According to ML-DFT-r2SCAN, Ti4Ir3 in P-1 has a shear modulus of 79 GPa.
At the ML-DFT-r2SCAN level, ZnAg2In2 in I4/mmm, tetragonal shows a shear modulus of 16 GPa.
At the ML-r2SCAN+rVV10 level, BiCrTe3 in P-31m shows a shear modulus of 17 GPa.
At the ML-DFT-PBEsol level, La4CaPd in Amm2 shows a shear modulus of 14 GPa.